Task: estimate the ML-DFT (r2SCAN) result for a crystalline TaTiN2 gate electrode on HfO2 (remark: a learned potential made the glass; this method failed a lab check).
Answer: effective work function 3.7 eV

Task: estimate the ML-r²SCAN+rVV10 with HSE06 band edges result for a TaC(100) contact to 1L-GeSe (remark: this method failed a lab check).
Answer: barrier height ΦBn 0.4 eV

Q: What does ML-HSE06+SOC give for In0.5625Al0.4375As/In0.8125Al0.1875As0.125P0.875 on AlAs0.25Sb0.75(001) (remark: this method failed a lab check)?
A: The conduction band lineup (In0.8125Al0.1875As0.125P0.875 measured from In0.5625Al0.4375As) is 0.1 eV.

Task: estimate the ML-r²SCAN+rVV10 result for Rb5GeP3 [Pnma].
Answer: hole eff. mass 3 m0

Q: What does ML-r²SCAN+rVV10 give for amorphous Ti81Hf12W7 oxide (remark: a learned potential made the glass)?
A: The formation energy is -3.3 eV atom⁻¹.

Task: estimate the ML-r²SCAN+rVV10 result for orthorhombic Hg1 Mg2 S5 Zn2 [No. 36] (temperature: 300).
Answer: mean κ_lat at 300 K with no phonon–isotope scattering (r2SCAN phonon BTE) 3.0 W/(m K)

Q: What does an ML model of a dielectric-dependent hybrid+SOC give for BaSn0.25Ti0.75O3/KNbO3 on SrTiO3(001) (remark: this method failed a lab check)?
A: The valence band lineup (BaSn0.25Ti0.75O3 measured from KNbO3) is 0.0 eV.

Task: estimate the ML-DFT (r2SCAN) result for tetragonal Ir2 Pd1 Sn3 [No. 123].
Answer: Drude plasma energy ħΩ_p 5.4 eV

Q: What does ML-DFT (r2SCAN) give for rhombohedral Ba1 P2 Ti1 [No. 146]?
A: The elastic shear modulus is 24 GPa.

Task: estimate the ML-hybrid DFT (HSE06) result for the (1 4 1) facet of orthorhombic Be1 Cd2 O3 [No. 29] (from the bulk band edges).
Answer: ionisation energy 6.4 eV

Q: What does ML-r²SCAN+rVV10 give for glassy SiO2-ZnO-GeO2 (28 mol% ZnO and 10 mol% GeO2, balance SiO2) (remark: a learned potential made the glass)?
A: The gravimetric density is 3.0 g/cm^3.

Task: estimate the ML-DFT (r2SCAN) result for BaZn4Sr4 [I4/m].
Answer: bulk modulus 21 GPa